Approximate values: calculated results with some random noise added.

Using approximate DFT (r2SCAN), we find that the migration barrier (within the (0 0 1) plane) for diffusion of interstitial phosphorus in 4H-silicon carbide (q=+3) is about 1.8 eV.
[approximate DFT (r2SCAN)] The vacancy formation energy for the silver–vacancy pair moving on the tungsten sublattice in bcc tungsten is about 3.44 eV.
Here the binding energy (positive if they attract) (between neutral defects) for the carbon–hydrogen complex (C_O–H_i) in hafnium oxide (HfO2) (Pca2_1, orthorhombic) is given by approximate hybrid DFT (HSE06) as 3.98 eV.
The approximate DFT (r2SCAN) data give the upper bound on the migration barrier (in all three dimensions) for diffusion of interstitial vanadium in rutile germanium dioxide (q=+2, unpaired electrons: 3) as about 1.8 eV.
Note that the approximate hybrid DFT (HSE06) transition level above valence band (+1/0) for the nitrogen–phosphorus complex (N_C–P_C) in 4H-silicon carbide (P6_3mc, hexagonal) is 2.4 eV.
Note on the vacancy–vacancy complex (V_O–V_O) in alpha-quartz silica (remark: v_O–v_O(+4) may not be converged; v_O–v_O(+2) may not be converged): transition level above valence band (+4/+2) with approximate DFT (r2SCAN) is 1.62 eV.
The approximate hybrid DFT (HSE06) binding energy (positive if they attract) (between neutral defects) for the tin–tellurium complex (Sn_Si–Te_Si) in diamond cubic silicon is 0.4 eV.
The electron barrier for P63/mmc Tc(10-11) on Cmcm BaCu4S3(010) (remark: this method failed a lab check: a barrier's change between two metals on one substrate), according to approximate r²SCAN+rVV10 with HSE06 band edges, is about 0.17 eV.
For monolayer ZrNCl on Ir(100), the unrelaxed work of separation expected from approximate r²SCAN+rVV10 is about 0.2 J/m².
In the case of substitutional B on Ge or Si sites at the Si0.5Ge0.5/Si(110) interface (2D concentration of 1.19×10¹⁴ atoms per cm²) (remark: the alloy is an ordered stand-in), the partition energy (inside Si0.5Ge0.5 less inside Si) from approximate DFT (r2SCAN) is -0.32 eV.
[approximate hybrid DFT (HSE06)] The binding energy (positive if they attract) (Si_B(+1) + Si_B(+1) → Si_B–Si_B(+2)) for the silicon–silicon complex (Si_B–Si_B) in c-boron arsenide is about -0.49 eV.
Entry for the RuAl2(111)/gallium antimonide (110) heterojunction: approximate r²SCAN+rVV10 with HSE06 band edges valence offset (film less substrate) = -0.1 eV.
Approximate hybrid DFT (HSE06) | As migration by the vacancy mechanism in Ge (Fd-3m, diamond-cubic, on Ge's site, paired with a vacancy of Ge, charge -2, unpaired electrons: 1) (remark: At the lowest form or the saddle a carrier is only weakly bound, and spreads over much of the supercell; The program warned of excitonic_instability at the lowest form or on the highest hop, so an electronic state may not be the lowest) | top of the highest hop in which the guest moves | 0.66 eV
Method: approximate hybrid DFT (HSE06); property: segregation energy (from the interior of Ge); structure: Tl substituting for Ge at the interface between GaAs and the Ge(110) substrate (2D concentration of 1.46×10¹⁴ atoms per cm²); value: -0.13 eV.
Checked the approximate HSE06 with spin–orbit coupling electron barrier from the first layer into the second for the InGaSb (In content 50%)/indium antimonide heterojunction, strained to In0.8125Ga0.1875Sb (001) (remark: a layer has next to no gap) and got 0.02 eV.
If you need the transition level above valence band (+1/0) for the aluminum–oxygen complex (Al_Ga–O_i) in IGZO (InGaZnO4) (P2/m, monoclinic, alloy in an ordered configuration), approximate DFT (r2SCAN) gives about -0.34 eV.
